Machine-learning estimates, not calculations

Calculations on the Ta5Si3(101)/SrAg5(11-21) interface with ML-r2SCAN+rVV10 yield a work of separation of 2.7 J/m².

With ML-r2SCAN+rVV10, we obtain for the Ca(111)/tetragonal zirconia-structured ZrO2(101) interface (remark: this method failed a lab check: a work of adhesion's change between two substrates) a work of separation of 1.1 J/m².

Calculations on the Ac2O3(01-11)/rhombohedral Al2O3(01-12) interface with ML-r2SCAN+rVV10 yield a work of separation of 1.6 J/m².

Calculations on the NdTe(100)/Pt(111) interface with ML-r2SCAN+rVV10 yield a work of separation of 2.8 J/m².